Task: estimate the ML-r²SCAN+rVV10 result for a film of Fd-3m Si (110) on F-43m TbNiSb (110) (remark: this method failed a lab check).
Answer: separation work 2.2 J/m^2

Q: What does ML-r²SCAN give for K2LaTiNiOF11 (No. 2)?
A: The estimated band-gap energy is 1.5 eV.